Machine-learning estimates, not calculations

{"compound": "cubic gallium phosphide", "system": "complex of nitrogen replacing phosphorus and sodium replacing gallium (NP–NaGa)", "method": "ML-predicted HSE06", "pair binding energy for neutral defects (positive = bound) [eV]": 0.93}
{"compound": "hexagonal gallium nitride", "system": "complex of zinc replacing gallium and interstitial iron (Zn_Ga–Fe_i)", "method": "ML-HSE06", "pair binding energy for (Zn_Ga-Fe_i)^{+} from Zn_Ga^{-} + Fe_i^{2+} (positive = bound) [eV]": 1.55}
{"compound": "cubic boron nitride", "system": "complex of sulfur replacing nitrogen and interstitial fluorine (S_N–F_i)", "method": "ML-estimated HSE06", "pair binding energy for Fermi level in the middle of the gap (positive = bound) [eV]": 1.1}
{"compound": "quartz (silica)", "space_group": "P3221", "system": "complex of carbon replacing oxygen and cadmium replacing silicon (CO–CdSi)", "method": "estimated HSE06", "pair binding energy for neutral defects (positive = bound) [eV]": 5.35}